# Output of a DFT surrogate for possibly hypothetical materials (not simulated directly)

[ML-r2SCAN] orthorhombic VFe6Al5 (space group Immm): Drude plasma frequency = 2.21 eV
[ML-r2SCAN] Cu3Mn3As8 (space group R-3m): Drude plasma frequency = 3.34 eV
[ML-r2SCAN with HSE06 band edges] triclinic Gd2TiO5 (space group P-1), Cl_O defect, growth conditions giving the lowest defect formation energy (remark: further charges may be stable): defect formation enthalpy with the Fermi energy at midgap = 0.38 eV
[ML-r2SCAN+rVV10] triclinic C38H8F20Ta2N2O8 (space group P-1): electron effective mass = 6.7 m_e
[ML-r2SCAN+rVV10 with HSE06 band edges] triclinic Sc6In4Ge3Se4S14 (space group P-1), Ge_S defect (remark: further charges may be stable): (-/0) thermodynamic transition level above the valence band edge = 0.68 eV
[ML-r2SCAN] cubic Ba2Zr2Si3O12 (space group P213): electron effective mass = 1.98 m_e
[ML-r2SCAN+rVV10] TiC(100)–1L-antimonene interface: unrelaxed work of separation W_sep = 0.60 J/m2
[ML-r2SCAN] trigonal Na6Ir2O9 (space group P-3): formation energy from the elements = -1.35 eV atom⁻¹
[ML-HSE06+SOC] InAs0.875Sb0.125/GaSb heterostructure on a (001) In0.375Al0.4375Ga0.1875Sb substrate (remark: this method failed a lab check): conduction-band edge of GaSb above that of InAs0.875Sb0.125 = 0.74 eV
[ML-r2SCAN+rVV10 with HSE06 band edges] Pb(001) on C(111) (diamond structure): electron injection barrier = 3.78 eV
[ML-r2SCAN with HSE06's shift] Sn47Sb26Te27 glass (remark: a learned potential made the glass; this method failed a lab check): predicted optical band gap Eg from the Tauc plot = 0.27 eV
[ML-r2SCAN] Mg5Co5Tc2Mo3 (space group Pnma): bulk modulus = 121 GPa
[ML-r2SCAN] interface between BaLa and amorphous Al2O3, with 2 O/nm² at the interface (remark: a learned potential made the glass; this method failed a lab check): effective workfunction Φ_eff = 3.17 eV
[ML-r2SCAN with HSE06 band edges] monoclinic SiIrAs (space group P21), V_Si defect (remark: further charges may be stable): (0/+) thermodynamic transition level above the valence band edge = 0.28 eV
[ML-r2SCAN+rVV10 with HSE06 band edges] SnO2(110) contacted by ZrGe2(010), coincidence cell 2 (remark: this method failed a lab check): electron injection barrier = -0.43 eV
[ML-HSE06+SOC] In0.1875Ga0.8125Sb/InAs heterostructure on a (110) GaAs substrate (remark: this method failed a lab check): conduction-band edge of InAs above that of In0.1875Ga0.8125Sb = -0.36 eV